A fitted model's guesses for known or invented materials (not first-principles results)

crystal; symmetry; case; theory; remark; (+1/0) level relative to the valence band maximum [eV]
tetragonal CdMoSO6; P-421m; antisite cadmium on the sulfur sublattice (Cd_S); ML-HSE06; further charges may be stable; 1.46
ZrTiO4; P2/c; O vacancy; ML-DD-RSH-CAM; further charges may be stable; 4.71